Every entry in this file is a machine-learned estimate of what the listed functional would return, not a calculated or measured result. Some random noise has been added.

Method: ML-estimated DFT (r2SCAN); property: segregation energy (minimum dopant energy over interface sites minus its energy within the semiconductor); structure: interstitial silver at the boundary between Si(110) and a film of Ta₂B (remark: an idealized interface); value: -1.9 eV.
For reference, the ML-estimated DFT (r2SCAN) segregation energy (best interface site versus semiconductor bulk, negative values favour pile-up) for boron on a host lattice site at an interface site in the Y₀.₈Ta₀.₂O₁.₇/SiGe₃(001) stack (remark: an idealized interface; a learned potential made the glass) is about -0.64 eV.
For the hafnium interstitial in the interfacial region of Ga (α-gallium)/Si(100) (remark: an idealized interface), the dopant segregation energy (best interface site relative to the semiconductor interior, negative if the interface is preferred) expected from ML-estimated DFT (r2SCAN) is about -2.6 eV.
ML-estimated DFT (r2SCAN) segregation energy (best interface site versus semiconductor bulk, negative values favour pile-up) for the nitrogen interstitial at the junction of Al₀.₆Ti₀.₄O₁.₇ and Si(100) (remark: an idealized interface; a learned potential made the glass): -0.6 eV.
For the solute segregation energy (energy with the dopant at its preferred interface site less that with it in the semiconductor) for sulfur substituting for Si at the interface of SiGe(100) with an overlayer of GdSi (remark: an idealized interface), the ML-estimated DFT (r2SCAN) value is -6.7 eV.
Here the interfacial segregation energy for the YIr/Si(100) interface with zinc at a site normally held by Si (remark: an idealized interface) is given by ML-estimated DFT (r2SCAN) as -1.4 eV.
The ML-estimated DFT (r2SCAN) value of the segregation energy (final minus initial energy as the dopant leaves the semiconductor interior for the best interface site) for zinc occupying one Ge site at the W/Ge(100) interface (remark: an idealized interface) is -1.0 eV.
The bulk-to-interface transfer energy (dopant energy at the best interface site minus that in the semiconductor) obtained with ML-estimated DFT (r2SCAN) for an interstitial hafnium atom sitting between the Er₅Si₃ film and the SiGe(100) surface (remark: an idealized interface) is -3.3 eV.
At the ML-estimated DFT (r2SCAN) level, the best-site segregation energy for a single gallium atom replacing Si located at the Si(111)/Sr boundary (remark: an idealized interface) is about -0.97 eV.
The table lists the ML-estimated DFT (r2SCAN) energy of segregation (dopant at the optimal interface site minus dopant in the semiconductor) for substitutional tellurium at the interface of Al₂Mg₂O₅ on Si(100) (remark: an idealized interface; a learned potential made the glass) as -0.79 eV.
With the ML-estimated DFT (r2SCAN) functional, the bulk-to-interface segregation energy for one vanadium atom in an interstitial position at an interface site in the AuSn/Si(100) stack (remark: an idealized interface) works out to -1.11 eV.
Here the interface segregation energy for a single gallium atom replacing Si located at the Si(111)/VRh₃ boundary (remark: an idealized interface) is given by ML-estimated DFT (r2SCAN) as -0.6 eV.
Modelling the indium-on-Ge substitution sitting between the NiAs₂ film and the Ge(100) surface (remark: an idealized interface) with ML-estimated DFT (r2SCAN), one finds that the interfacial dopant segregation energy is -0.8 eV.
ML-estimated DFT (r2SCAN) interface segregation energy (referenced to the dopant inside the semiconductor, negative if the best interface site attracts it) for the Ni_i defect in the interfacial region of Ga₀.₇La₀.₃O₁.₅/Si(100) (remark: an idealized interface; a learned potential made the glass): about 0.00 eV.
For molybdenum at an interstitial site at the Si(111) face beneath a layer of Ir (remark: an idealized interface), the ML-estimated DFT (r2SCAN) segregation energy is -2.0 eV.
